Surrogate-model predictions

[ML-estimated r2SCAN+rVV10] P63/mmc Ti2GaC(0001) on P-43m Cu3TaSe4(110) (remark: this method failed a lab check: work of separation): ideal work of separation = 2.5 J m-2
[ML-estimated r2SCAN+rVV10] TiSe (10-10) (P63/mmc)/LaAlO3 (01-12) (R-3c) (remark: this method failed a lab check: work of separation): ideal work of separation = 0.97 J m-2
[ML-estimated r2SCAN+rVV10] R-3 Mo3Te4(01-12) on I4/m Nb5Se4(110): ideal work of separation = 0.54 J m-2
[ML-estimated r2SCAN+rVV10] AgBr (100) (Fm-3m)/AgLaOS (001) (P4/nmm): ideal work of separation = 0.99 J m-2
[ML-estimated r2SCAN+rVV10] WSi2 (001) (I4/mmm)/IrSi (101) (Pnma): ideal work of separation = 3.44 J m-2
[ML-estimated r2SCAN+rVV10] NbO (100) (Pm-3m)/Cu2CdSiTe4 (001) (I-42m) (remark: this method failed a lab check: work of separation): ideal work of separation = 2.54 J m-2
[ML-estimated r2SCAN+rVV10] Ru (10-10) (P63/mmc)/CuAu3 (100) (Pm-3m): ideal work of separation = 3.93 J m-2
[ML-estimated r2SCAN+rVV10] Rh2P (100) (Fm-3m)/Ta2C (01-11) (P-3m1): ideal work of separation = 5.18 J m-2
[ML-estimated r2SCAN+rVV10] PtSi (100) (Pnma)/Pd (111) (Fm-3m): ideal work of separation = 3.88 J m-2
[ML-estimated r2SCAN+rVV10] TbAs (100) (Fm-3m)/MgO (100) (Fm-3m) (remark: this method failed a lab check: work of separation): ideal work of separation = 0.62 J m-2
[ML-estimated r2SCAN+rVV10] MgSiAs2 (101) (I-42d)/MgSb2O6 (101) (P42/mnm): ideal work of separation = 1.38 J m-2
[ML-estimated r2SCAN+rVV10] Pm-3m AuZn(111) on P63/mmc Mg(0001): ideal work of separation = 2.29 J m-2
[ML-estimated r2SCAN+rVV10] Mg(0001) on WO2(111) (tugarinovite structure) (remark: this method has passed no lab check, and failed one on pairs that react): ideal work of separation = 1.54 J m-2
[ML-estimated r2SCAN+rVV10] I4/mmm TiH2(101) on Fdd2 Y3Ge5(011): ideal work of separation = 1.64 J m-2
[ML-estimated r2SCAN+rVV10] HfSi2 (001) (Cmcm)/CoGe (100) (C2/m): ideal work of separation = 3.04 J m-2
[ML-estimated r2SCAN+rVV10] I4/mmm TaNi2(110) on Fm-3m Co2MnSi(110): ideal work of separation = 4.48 J m-2
[ML-estimated r2SCAN+rVV10] PdGa (100) (P213)/TaAs (001) (I41md): ideal work of separation = 3.91 J m-2
[ML-estimated r2SCAN+rVV10] NiB (111) (Cmcm)/LaCuOS (001) (P4/nmm) (remark: this method failed a lab check: work of separation): ideal work of separation = 1.71 J m-2
[ML-estimated r2SCAN+rVV10] Ta2C (01-11) (P-3m1)/La (111) (Fm-3m): ideal work of separation = 2.7 J m-2
[ML-estimated r2SCAN+rVV10] RuAl(110) on VB(111) (CrB structure) (remark: this method has passed no lab check, and failed one on pairs that react): ideal work of separation = 4.68 J m-2
[ML-estimated r2SCAN+rVV10] CuZn (110) bonded to La-ended La2SiO5 (010) (remark: this method failed a lab check: a work of adhesion's change between two substrates): ideal work of separation = 0.88 J m-2
[ML-estimated r2SCAN+rVV10] Ag(001) on Mo2N(101) (anti-anatase structure) (remark: this method has passed no lab check, and failed one on pairs that react): ideal work of separation = 2.14 J m-2
[ML-estimated r2SCAN+rVV10] TbMg (111) (Pm-3m)/MoS2 (0001) (P63/mmc) (remark: this method failed a lab check: work of separation): ideal work of separation = 1.71 J m-2
[ML-estimated r2SCAN+rVV10] F-43m ZrCoBi(110) on Pnma LaLuO3(001): ideal work of separation = 2.14 J m-2
[ML-estimated r2SCAN+rVV10] Hf2Te (001) (C2/m)/BN (110) (F-43m) (remark: this method failed a lab check: work of separation): ideal work of separation = 1.11 J m-2
[ML-estimated r2SCAN+rVV10] TaN (11-20) (P-6m2)/LiPb (10-11) (R-3m): ideal work of separation = 2.37 J m-2
[ML-estimated r2SCAN+rVV10] Fm-3m NaCl(110) on Fm-3m Mg2Sn(110): ideal work of separation = 0.46 J m-2
[ML-estimated r2SCAN+rVV10] BiOBr (001) (P4/nmm)/NdB3O6 (10-1) (C2/c): ideal work of separation = 0.32 J m-2
[ML-estimated r2SCAN+rVV10] AlTi4N3 (0001) (P63/mmc)/ScRh3 (110) (Pm-3m): ideal work of separation = 5.22 J m-2
[ML-estimated r2SCAN+rVV10] Fm-3m Cu(100) on Fm-3m AgCl(100) (remark: this method failed a lab check: work of separation): ideal work of separation = 1.27 J m-2
[ML-estimated r2SCAN+rVV10] CdO (100) (Fm-3m)/SrNiF6 (11-20) (R-3m): ideal work of separation = 0.91 J m-2
[ML-estimated r2SCAN+rVV10] Pm-3m HoTl(111) on R-3m Sr3P2O8(0001) (remark: this method failed a lab check: work of separation): ideal work of separation = 1.36 J m-2